Estimates, from a fitted model

Each compound, then its ML-estimated highest zone-centre phonon frequency [cm⁻¹]
Ca2CoRuS6, 400
K2In2Cl6, 282
Sm3GdSe2O4, 453
CdSe2I, 222
AgCdF3, 417
YGaS3, 397
MgHf2O5, 759
tetragonal DyAs0.92P0.08O4 [No. 141], 928
Na3MoBrO4, 892
Bi2MgSnO6, 676
C2NaRu, 1538
CsZnAs, 225
CoNbS4, 437
ErAsO4, 899
SrHf4Cu3O12, 759
MnAsS3, 410